All values below are estimates from a machine-learned model of what the named method would give, not calculations or measurements. Some random noise has been added.

The value we adopt for the ML-predicted HSE06 pair binding energy (neutral pair from neutral constituents, energy released on pairing) of the Sᵢ–Znᵢ complex in alpha-Al₂O₃ (R3̄c) is 3.4 eV.
Note on Ti5Si3 (10-10) coated with W (110), with Si impurities at 7.3e14 cm⁻² at the boundary (remark: this method has passed no lab check, and failed one on pairs that react): relaxed interfacial work of separation with ML-predicted r²SCAN+rVV10 is 3.07 J/m².
Applied to the Mg/Ge (001) heterointerface hosting one Sc atom in an interstitial position (remark: an idealized interface), ML-predicted r²SCAN gives the bulk-to-interface segregation energy as about -1.0 eV.
Modelling the RuAl (110)/SrHfO3 (001) boundary decorated with S at 0.62 monolayer coverage (remark: not checked against measurements) with ML-predicted r²SCAN, one finds that the relaxed interfacial work of separation is 0.0 J/m².
The predicted pairing energy (positive means attraction) for neutral pair from neutral constituents for Co on Ge's site next to O on Si's site in zinc-blende SiGe (F-43m, an ordered alloy), using ML-predicted HSE06, is 1.8 eV.
With the ML-predicted r²SCAN functional, the work of adhesion (energy per area to part the interface into relaxed surfaces, leaving the impurity where the energy is lower) for the Pb (111)-on-MgF2 (110) interface carrying an amount of C equivalent to 1/4 ML (remark: not checked against measurements) works out to 0.2 J/m².
The ML-predicted r²SCAN+rVV10 result for the work of separation (relaxed, with the impurity staying on whichever surface gives the lower energy) of Be (0001)/KBr (110) with 3.9 atoms/nm² of S between film and substrate (remark: this method failed a lab check: a work of adhesion's change between two substrates) is about 0.39 J/m².
Property: binding energy of the complex for neutral defects (positive = bound); system: H at an interstitial site neighboring Ti at an interstitial site (H_i–Ti_i) in elemental silicon-I; ML-predicted HSE06 value: about 1.3 eV.
Question: For the Te_Si substitutional defect at the junction of PdH (relaxed from COD 1539199) and Si (111) (remark: an idealized interface), what is the segregation energy (minimum dopant energy over interface sites minus its energy within the semiconductor) in ML-predicted r²SCAN? Answer: about -1.7 eV.
For reference, the ML-predicted r²SCAN interface segregation energy (lowest-energy interface site minus semiconductor bulk site) for one Bi atom in place of a host Si atom at the boundary between Si (001) and a film of La5Si3 (remark: an idealized interface) is -1.5 eV.
Note that the ML-predicted HSE06 binding energy (positive if they attract) (between neutral defects) for a magnesium–manganese defect pair (Mg_Si–Mn_i) in zinc-blende Si0.5Ge0.5 (compositionally ordered alloy) is 1.71 eV.
Evaluating the binding energy of the complex (positive = bound) for neutral defects for an Al–As defect pair (Al_i–As_In) in monoclinic indium gallium zinc oxide (InGaZnO4) (P2/m, chemically ordered alloy) with ML-predicted HSE06 gives 2.0 eV.
In this work, the association energy (isolated defects minus complex) for neutral defects for a complex of a C atom occupying a S lattice site and a Sn atom occupying a Mo lattice site in 2H-MoS2 at the ML-predicted HSE06 level is about 0.63 eV.
